C<sub>14</sub>H<sub>15</sub>BrO<sub>3</sub> (P2<sub>1</sub>) / ML-r²SCAN+rVV10 / cohesive energy: 4.84 eV/atom
Mg3GeO5 (P4/nmm) / ML-r2SCAN / cohesive energy: 5.10 eV/atom
Zr<sub>15</sub>Sc<sub>5</sub>Ta<sub>4</sub>Zn<sub>16</sub> (P4/mmm) / ML-r2SCAN / cohesive energy: 4.26 eV/atom
CoSi<sub>3</sub> (Fmmm) / ML-r2SCAN / cohesive energy: 4.77 eV/atom
Ca<sub>8</sub>Sr<sub>3</sub> (C2/m) / ML-r2SCAN / cohesive energy: 1.97 eV/atom
VScTh<sub>4</sub> (P2/m) / ML-r²SCAN+rVV10 / cohesive energy: 5.57 eV/atom
KIn<sub>9</sub>Cu<sub>6</sub>Pt<sub>5</sub>Au<sub>9</sub> (I4/mmm) / ML-r2SCAN / cohesive energy: 3.80 eV/atom
Ag5SbTe4 (Immm) / ML-r2SCAN / cohesive energy: 2.62 eV/atom